These calculated values have been blurred a little, so none is exact

crystal & symmetry & case & method & remark & result \\
\hline
2H-WSe2 & - & N atom occupying a Se site next to a N atom occupying a Se site & approximate HSE06 & N_Se–N_Se(-2) has its parts in two layers & pair binding energy (N_Se(-1) + N_Se(-1) → N_Se–N_Se(-2)) -0.13 eV \\
orthorhombic NiSi & - & O on interstitial sites & approximate r2SCAN & - & migration enthalpy (along [0 1 0]) 0.33 eV \\
ZrN & Fm-3m & Ge substituting Zr and migrating via a Zr vacancy, rock-salt & approximate r2SCAN & - & long-range migration barrier (in all three dimensions) 2.95 eV \\
4H-SiC & - & B_C substitution next to interstitial F & approximate HSE06 & - & binding energy (positive if they attract) (between neutral defects) 3.01 eV \\
Hf0.5Zr0.5O2 in hafnia's polar orthorhombic form, with Hf and Zr in alternate (001) planes & - & Y on the Hf site & approximate HSE06 & - & 0/-1 ionization level above the VBM 1.14 eV \\
monoclinic Ga2O3 & - & tin at a gallium site paired with an oxygen interstitial & approximate HSE06 & Sn_Ga–O_i(+1) is lower with its parts further apart & transition level above valence band (+1/-1) 3.07 eV \\
monoclinic ZrO2 & - & F in place of one O atom paired with substitutional N on the O sublattice & approximate HSE06 & - & binding energy for F_O(0) + N_O(-1) → F_O–N_O(-1) -0.07 eV \\
quartz (SiO2) & P3221 & C on O's site next to interstitial Na & approximate HSE06 & C_O–Na_i(+1) is lower with its parts further apart & transition level above valence band (+1/0) 3.8 eV \\